Estimates from a network trained on simulations for real and hypothetical materials (not first-principles results).

We ran ML-r2SCAN meta-GGA on Ni₄CdZr₃Tb₂Ge₆ (space group #62) and found that its wavelength of the dip in R(λ) is 495 nm. When MgTi₆N (space group #1) is calculated with ML-r2SCAN meta-GGA, the zero-point vibrational energy (ZPVE) is 47.2 meV/atom. We ran ML-r2SCAN with spin–orbit coupling on RbKCoSb (space group P21/m) and found that its r2SCAN band gap with spin-orbit coupling is 0.77 eV. We ran ML-r2SCAN with spin–orbit coupling on RbAuO2 (space group Cmcm) and found that its r2SCAN band gap with spin-orbit coupling is 1.93 eV. When Sn₃Mg₄O₁₀ (space group #139) is calculated with ML-r2SCAN meta-GGA, the me* in the ab plane is 0.30 mₑ. When Ta2Ti3CuBi8O24 (space group R3) is calculated with ML-HSE06 hybrid DFT, the density is 8.55 g/cm^3. We ran ML-r2SCAN meta-GGA on GaW₅Nb₆ (space group #71) and found that its cohesive energy is 6.90 eV per atom. We ran ML-r2SCAN meta-GGA on BiMoHfTi (space group #99) (remark: probably metallic, and in good metals electrons carry most of the heat) and found that its theoretical minimum κL is 0.554 W/(m·K). We ran ML-r2SCAN meta-GGA on V₁₅Zn₂₄SbO₆₄ (space group #8) (T/K = 300) and found that its κL,c is 1.85 W/(m·K). We ran ML-HSE06 with spin–orbit coupling on the Ga₀.₉₃₇₅In₀.₀₆₂₅As/Al₀.₈₇₅In₀.₁₂₅As heterojunction, (001) orientation, at the in-plane lattice constant of GaP and found that its estimated band gap Eg of the second layer is 1.42 eV. When Sr2BiNbO6 (space group P1) is calculated with ML-r2SCAN meta-GGA, the total infrared absorption intensity is 12648 km/mol. We ran ML-r2SCAN meta-GGA on RbKLa2Se4 (space group P-6m2) and found that its c-axis electron effective mass is 1.05 mₑ. When Fe₅Mn₂Li (space group #42) is calculated with ML-r2SCAN meta-GGA, the magnitude of the spin polarisation of the Fermi-level density of states is 36.0 %. When the AlSb₀.₃₁₂₅As₀.₆₈₇₅/In₀.₃₁₂₅Al₀.₁₈₇₅Ga₀.₅As heterojunction, (001) orientation, at the in-plane lattice constant of GaAs₀.₇₅Sb₀.₂₅ is calculated with ML-HSE06 with spin–orbit coupling, the estimated band gap Eg of the second layer is 1.14 eV. When In₂MoZr₂Ca (space group #123) is calculated with ML-r2SCAN meta-GGA, the energy width ΔE of the hyperbolic window is 0.000 eV. We ran ML-r2SCAN meta-GGA on ZnNi₅Sc₁₂ (space group #71) and found that its absorptance averaged over the solar spectrum in the opaque limit is 42.2 %.